These calculated values have been blurred a little, so none is exact

approximate HSE06 gives carbon in place of one oxygen atom next to a Si_Hf substitution in HfO2 (space group Pca21) (remark: some electrons of C_O–Si_Hf(-4) may be the host's own) a ε(-2/-4) above the valence band maximum of 5.98 eV.